| formula | method | remark | effective work function of the metal on the dielectric [eV] |
|---|---|---|---|
| crystalline NbAlN2/HfO2 stack | ML-r²SCAN | a learned potential made the glass; this method failed a lab check | 3.9 |
| crystalline Hf3TaC4/Al2O3 stack, with 4.5 O/nm² at the interface | ML-r²SCAN | a learned potential made the glass; this method failed a lab check | 3.7 |
| crystalline Sc3Zr on amorphous HfSiO4 | ML-r²SCAN | a learned potential made the glass; this method failed a lab check | 3.7 |
| ZrBa/HfO2 stack, with 2 O/nm² at the interface | ML-r²SCAN | a learned potential made the glass; this method failed a lab check | 3.3 |
| Ba3Au/HfSiO4 stack | ML-r²SCAN | a learned potential made the glass; this method failed a lab check | 3.6 |
| RePd/HfO2 stack | ML-r²SCAN | a learned potential made the glass; this method failed a lab check | 4.4 |
| Co3Ni/ZrO2 stack | ML-r²SCAN | a learned potential made the glass; this method failed a lab check | 4.4 |
| crystalline Zr3MoC4/ZrO2 stack, with 7 O/nm² at the interface | ML-r²SCAN | a learned potential made the glass; this method failed a lab check | 3.8 |
| crystalline Ta3ZrN4/ZrO2 stack, with 7 O/nm² at the interface | ML-r²SCAN | a learned potential made the glass; this method failed a lab check | 4.5 |
| Tl3Hf/ZrO2 stack | ML-r²SCAN | a learned potential made the glass; this method failed a lab check | 3.7 |
| crystalline Hf3NbC4/HfSiO4 stack | ML-r²SCAN | a learned potential made the glass; this method failed a lab check | 4.4 |
| Mn3Hf/ZrO2 stack | ML-r²SCAN | a learned potential made the glass; this method failed a lab check | 3.9 |
| MgV/Al2O3 stack | ML-r²SCAN | a learned potential made the glass; this method failed a lab check | 3.4 |
| crystalline TaC/HfSiO4 stack | ML-r²SCAN | a learned potential made the glass; this method failed a lab check | 4.2 |
| crystalline La3Cu/Al2O3 stack | ML-r²SCAN | a learned potential made the glass; this method failed a lab check | 3.3 |
| Ni3Bi/ZrO2 stack | ML-r²SCAN | a learned potential made the glass; this method failed a lab check | 4.2 |